ML estimates for known or invented materials (not simulated directly).

| Compound | Symmetry | Theory | Figure of merit ρλ along the optimal transport axis [×10⁻¹⁶ Ω m²] |
|---|---|---|---|
| Ti2Fe4AuAl | P4/mmm | ML-r2SCAN | 13.2 |
| EuTh6Ni8Bi8N2 | I4/mmm | ML-r2SCAN | 25.7 |
| Sc2NbPd9 | P4/mmm | ML-r2SCAN | 28.0 |
| Zn4SnBiTe | P63/mmc | ML-r2SCAN | 18.6 |
| TiCr2Sn6 | P2/m | ML-r2SCAN | 22.5 |
| CaPd4Sn6 | I-42m | ML-r2SCAN | 17.4 |
| HoAgSb | Pnma | ML-r2SCAN | 20.1 |
| ZnCo2Mo4Pd14Pt2 | R-3m | ML-r2SCAN | 11.5 |
| Mg2AuGa8 | P4/mmm | ML-r2SCAN | 8.9 |
| Sr8As5S | I-4 | ML-r2SCAN+rVV10 | 46.8 |
| SrLaAs | I4/mmm | ML-r2SCAN+rVV10 | 19.4 |
| Ti4ZnGaIr6 | R3m | ML-r2SCAN | 13.3 |